Surrogate-model predictions

hexagonal Pt2B (0001) on a hexagonal Na3Sb (0001) substrate was studied in estimated r2SCAN+rVV10 (remark: this method failed a lab check: work of separation), where its work of separation equals 1.6 J/m². cubic NaCl (100) on a monoclinic Ta2O5 (110) substrate was studied in estimated r2SCAN+rVV10, where its work of separation equals 0.6 J/m².